Surrogate-model predictions

| compound | space group | case | method | remark | result |
|---|---|---|---|---|---|
| wurtzite GaN | P63mc | As on N's site next to Y on Ga's site | surrogate HSE06 | - | complex binding energy (positive means attraction) for Fermi energy at mid-gap -0.37 eV |
| Hf1 O4 Si1 | I41/amd, tetragonal | substitutional indium on the silicon site complexed with substitutional boron on the silicon site (In_Si–B_Si) | ML-estimated HSE06 | - | complex binding energy (positive means attraction) for neutral pair from neutral constituents 1.17 eV |
| Al1 N1 | - | substitutional carbon on the nitrogen site complexed with substitutional arsenic on the nitrogen site (C_N–As_N) | estimated HSE06 | - | complex binding energy (positive means attraction) for As_N⁰ + C_N⁻¹ -> (As_N–C_N)⁻¹ 0.11 eV |
| β-Si3N4 | P63/m, hexagonal | substitutional zinc on the silicon site complexed with substitutional aluminum on the silicon site (Zn_Si–Al_Si) | surrogate HSE06 | - | complex binding energy (positive means attraction) for Fermi energy at mid-gap -1.31 eV |
| cuprite (Cu2O) | - | substitutional nitrogen on the oxygen site complexed with substitutional arsenic on the oxygen site (N_O–As_O) | surrogate HSE06 | - | complex binding energy (positive means attraction) for As_O⁺¹ + N_O⁺¹ -> (As_O–N_O)⁺² 1.21 eV |
| B1 N1 | F-43m, cubic | missing boron atom complexed with substitutional tantalum on the boron site (V_B–Ta_B) | estimated HSE06 | shallow levels aren't counted | (0/-1) level relative to the valence band maximum 3.04 eV |
| hexagonal GeO2 | - | substitutional titanium on the germanium site complexed with substitutional phosphorus on the germanium site (Ti_Ge–P_Ge) | estimated HSE06 | - | complex binding energy (positive means attraction) for P_Ge⁺¹ + Ti_Ge⁰ -> (P_Ge–Ti_Ge)⁺¹ 0.27 eV |
| monoclinic ZrO2 | P21/c | Ba on Zr's site next to C on O's site | surrogate HSE06 | - | complex binding energy (positive means attraction) for Ba_Zr⁰ + C_O⁺⁶ -> (Ba_Zr–C_O)⁺⁶ 1.64 eV |
| Ga1 Sb1 | - | substitutional sulfur on the antimony site complexed with substitutional phosphorus on the gallium site (S_Sb–P_Ga) | ML-HSE06 | - | complex binding energy (positive means attraction) for neutral pair from neutral constituents 0.92 eV |
| monoclinic HfO2 | P21/c | Cu on Hf's site next to interstitial H | ML-HSE06 | - | complex binding energy (positive means attraction) for Cu_Hf⁻¹ + H_i⁺¹ -> (Cu_Hf–H_i)⁰ 1.04 eV |
| Hf1 O4 Zr1 | Pc, monoclinic | oxygen self-interstitial complexed with substitutional yttrium on the hafnium site (O_i–Y_Hf), ordered mixed crystal | surrogate HSE06 | - | complex binding energy (positive means attraction) for Y_Hf⁰ + O_i⁺² -> (Y_Hf–O_i)⁺² 0.67 eV |
| α-SnO | P4/nmm, tetragonal | substitutional carbon on the oxygen site complexed with substitutional carbon on the oxygen site (C_O–C_O) | surrogate HSE06 | - | complex binding energy (positive means attraction) for C_O⁰ + C_O⁰ -> (C_O–C_O)⁰ 1.34 eV |
| Si | - | indium substitutional complexed with a silver substitutional (In_Si–Ag_Si) | surrogate HSE06 | - | complex binding energy (positive means attraction) for neutral pair from neutral constituents 1.4 eV |
| In1 P1 | - | substitutional tungsten on the indium site complexed with substitutional carbon on the phosphorus site (W_In–C_P) | estimated HSE06 | - | complex binding energy (positive means attraction) for Fermi energy at the valence band edge 1.16 eV |
| zinc-blende SiGe | F-43m, cubic | substitutional ruthenium on the germanium site complexed with substitutional boron on the germanium site (Ru_Ge–B_Ge), ordered mixed crystal | ML-estimated HSE06 | - | complex binding energy (positive means attraction) for neutral pair from neutral constituents 0.99 eV |
| B3 AlAs | - | Br on As's site next to Mn on Al's site | ML-HSE06 | - | complex binding energy (positive means attraction) for Fermi energy at the valence band edge 0.26 eV |